Machine-learning estimates, not calculations

[ML-estimated r²SCAN+rVV10] sodium(110)/vanadium disilicide (0001) (C40 structure) stack (remark: this method has passed no lab check, and failed one on pairs that react): interface separation energy = 1.07 J/m^2
[ML-estimated r²SCAN+rVV10] Nb3Pt(110) [Pm-3n]/Fe3Al2Si4(010) [Cmcm]: work of separation per unit area = 4.22 J/m^2
[ML-estimated r²SCAN+rVV10] Zr3Si(110) [P42/n]/tin monoxide (001) [P4/nmm] (remark: this method failed a lab check: work of separation): work of separation per unit area = 2.14 J/m^2
[ML-estimated r²SCAN+rVV10] Nb5Se4(110) [I4/m]/diplatinum silicide (101) [I4/mmm]: work of separation per unit area = 1.55 J/m^2
[ML-estimated r²SCAN+rVV10] PtAl(110) [P213]/rhodium(110) [Fm-3m]: work of separation per unit area = 4.75 J/m^2
[ML-estimated r²SCAN+rVV10] neodymium antimonide (100) [Fm-3m]/hafnium oxide (001) [P42/nmc] (remark: this method failed a lab check: work of separation): work of separation per unit area = 0.87 J/m^2
[ML-estimated r²SCAN+rVV10] Fm-3m LaMg3(110) on Cc Ga2Se3(010) (remark: this method failed a lab check: work of separation): work of separation per unit area = 1.7 J/m^2
[ML-estimated r²SCAN+rVV10] Zr9S2(001) [I41/amd]/calcium scandate (001) [Pnma] (remark: this method failed a lab check: work of separation): work of separation per unit area = 1.61 J/m^2
[ML-estimated r²SCAN+rVV10] P4132 Mo3Al2C(110) on R-3m Bi(01-12): work of separation per unit area = 1.91 J/m^2
[ML-estimated r²SCAN+rVV10] C2/m CoGe(001) on I4/mmm MoSi2(001): work of separation per unit area = 3.71 J/m^2
[ML-estimated r²SCAN+rVV10] tantalum phosphide (103) [I41md]/hafnium dihydride (101) [I4/mmm]: work of separation per unit area = 2.51 J/m^2
[ML-estimated r²SCAN+rVV10] palladium monogermanide (111) [Pnma]/nickel arsenide (10-10) [P63/mmc]: work of separation per unit area = 1.68 J/m^2
[ML-estimated r²SCAN+rVV10] titanium aluminum carbide 312 (0001) [P63/mmc]/Ti2GaN(0001) [P63/mmc]: work of separation per unit area = 4.93 J/m^2
[ML-estimated r²SCAN+rVV10] cobalt distannide (101) [I4/mcm]/PtSn(10-10) [P63/mmc]: work of separation per unit area = 1.53 J/m^2
[ML-estimated r²SCAN+rVV10] thallium monoselenide (100) [I4/mcm]/sodium selenide (111) [Fm-3m]: work of separation per unit area = 0.25 J/m^2
[ML-estimated r²SCAN+rVV10] I-42d MgGeAs2(001) on Pa-3 RuSe2(100): work of separation per unit area = 1.63 J/m^2
[ML-estimated r²SCAN+rVV10] I-43d Y2C3(100) on Pnnm OsP2(101) (remark: this method failed a lab check: work of separation): work of separation per unit area = 2.64 J/m^2
[ML-estimated r²SCAN+rVV10] Pa-3 PdSb2(111) on Fd-3m LuRh2(111): work of separation per unit area = 3.25 J/m^2
[ML-estimated r²SCAN+rVV10] Zn(0001) on Mo2B(101) (CuAl2 structure) (remark: this method has passed no lab check, and failed one on pairs that react): interface separation energy = 3.14 J/m^2
[ML-estimated r²SCAN+rVV10] hafnium(0001) [P63/mmc]/copper(100) [Fm-3m]: work of separation per unit area = 3.87 J/m^2
[ML-estimated r²SCAN+rVV10] Pm-3m RuAl(100) on Fm-3m Ir(100): work of separation per unit area = 5.43 J/m^2
[ML-estimated r²SCAN+rVV10] iridium(110) [Fm-3m]/V3Ge(110) [Pm-3n]: work of separation per unit area = 7.6 J/m^2
[ML-estimated r²SCAN+rVV10] Rh(001) on B-ended AlB2(0001) (aluminium diboride structure) (remark: this method has passed no lab check, and failed one on pairs that react): interface separation energy = 4.61 J/m^2
[ML-estimated r²SCAN+rVV10] ErMg(100) [Pm-3m]/yttrium chromite (001) [Pnma] (remark: this method failed a lab check: work of separation): work of separation per unit area = 3.27 J/m^2